Estimates, from a fitted model

# ML-estimated bandgap [eV]; ML-estimated Debye temperature Θ_D [K]
ZnSbTe3: 0.77 167
Cs3Nb0.1V0.9S4: 2.4 146
BaNiBi2O5: 2.0 250
Ba0.97Sr0.03BiO2Cl: 3.6 200
EuGa1.6In0.4Te4: 1.2 168
InAgTe2O6: 3.4 255
AuCa0.85Eu0.15LaSe3: 1.8 200
Li6BAs3: 1.7 349
Cs2NiSe2: 1.7 127
Na0.04AlAg0.96O2: 3.4 456
SnPb0.96Ba0.04O3: 3.1 375
Sn2Se3 (tin sesquiselenide): 0.78 171
Zn2WSeO7: 4.4 288
PBi(SeO4)2: 3.8 290
Cr1.85Fe0.15O3: 2.5 669
AgGeNO: 2.4 302